Surrogate-model predictions

{"compound": "Be(0001)/Sr-terminated SrZrO3(010) interface", "method": "estimated r2SCAN+rVV10", "remark": "this method failed a lab check: a work of adhesion's change between two substrates", "work of separation [J/m2]": 1.02}
{"compound": "P6/mmm LaGa2(10-12) on P21/m Pt6Si5(001)", "method": "estimated r2SCAN+rVV10", "work of separation [J/m2]": 2.65}
{"compound": "YIr2(111)/YB12(111) interface", "method": "estimated r2SCAN+rVV10", "work of separation [J/m2]": 5.59}
{"compound": "Fd-3m ScNi2(100) on Fm-3m Ni(100)", "method": "estimated r2SCAN+rVV10", "work of separation [J/m2]": 4.66}
{"compound": "MoN(10-10)/Zr3Al3C5(0001) interface", "method": "estimated r2SCAN+rVV10", "work of separation [J/m2]": 2.98}
{"compound": "P21/m HfTe3(001) on P4/nmm NaMgAs(001)", "method": "estimated r2SCAN+rVV10", "remark": "this method failed a lab check: work of separation", "work of separation [J/m2]": 0.43}
{"compound": "ScGe(010)/InP(111)B interface", "method": "estimated r2SCAN+rVV10", "remark": "this method failed a lab check: work of separation", "work of separation [J/m2]": 1.73}
{"compound": "Ca(111)/Sn-terminated Zr2SnC(0001) interface", "method": "estimated r2SCAN+rVV10", "remark": "this method has passed no lab check, and failed one on pairs that react", "work of separation [J/m2]": 2.4}
{"compound": "IrO2(100)/InI(111) interface", "method": "estimated r2SCAN+rVV10", "remark": "this method failed a lab check: work of separation", "work of separation [J/m2]": 1.63}
{"compound": "Al4C3(0001)/Sb2Te2Se(0001) interface", "method": "estimated r2SCAN+rVV10", "work of separation [J/m2]": 0.37}
{"compound": "TaRu(110)/CoGe2(110) interface", "method": "estimated r2SCAN+rVV10", "work of separation [J/m2]": 4.25}
{"compound": "TeO2(110)/Ho2O2Se(0001) interface", "method": "estimated r2SCAN+rVV10", "work of separation [J/m2]": 0.81}
{"compound": "Ti3Al(0001)/NiTiO3(0001) interface", "method": "estimated r2SCAN+rVV10", "remark": "this method failed a lab check: work of separation", "work of separation [J/m2]": 3.02}
{"compound": "Na(110)/PtSn2(111) interface", "method": "estimated r2SCAN+rVV10", "work of separation [J/m2]": 1.25}
{"compound": "Pm-3m BaSnO3(110) on Pm-3m PbTiO3(110)", "method": "estimated r2SCAN+rVV10", "work of separation [J/m2]": 3.04}
{"compound": "Co2B(211)/fcc Co(100) interface", "method": "estimated r2SCAN+rVV10", "work of separation [J/m2]": 4.55}
{"compound": "P2O5(100)/LuTaO4(010) interface", "method": "estimated r2SCAN+rVV10", "work of separation [J/m2]": 0.29}
{"compound": "P-3m1 La2O3(0001) on P-4m2 Ga2AsP(100) [zincblende (110)]", "method": "estimated r2SCAN+rVV10", "work of separation [J/m2]": 0.86}
{"compound": "Sc(0001)/Sr-terminated SrHfO3(101) interface", "method": "estimated r2SCAN+rVV10", "remark": "this method failed a lab check: a work of adhesion's change between two substrates", "work of separation [J/m2]": 1.53}
{"compound": "GdSb(100)/RuAl(100) interface", "method": "estimated r2SCAN+rVV10", "work of separation [J/m2]": 3.24}
{"compound": "Cu(111)/Hf3AlN(001) interface", "method": "estimated r2SCAN+rVV10", "work of separation [J/m2]": 3.36}
{"compound": "HfMo2(111)/VIr3(100) interface", "method": "estimated r2SCAN+rVV10", "work of separation [J/m2]": 6.24}
{"compound": "SrMg(110)/TaSe3(001) interface", "method": "estimated r2SCAN+rVV10", "work of separation [J/m2]": 1.8}
{"compound": "YNiBi(100)/Ca4Bi2O(001) interface", "method": "estimated r2SCAN+rVV10", "work of separation [J/m2]": 1.49}